ML estimates for known or invented materials.

Crystal; Space group; Method; Shear modulus of elasticity [GPa]
orthorhombic Li₅BiSe₄; Immm, no. 71; ML-r²SCAN+rVV10; 23
La6ZnBi2; P-62m; ML-r²SCAN+rVV10; 23
tetragonal Sr₂Ni₃CuSb₄; P-4m2, no. 115; ML-r²SCAN; 33
triclinic GdCo₂Ga₂; P1, no. 1; ML-r²SCAN; 39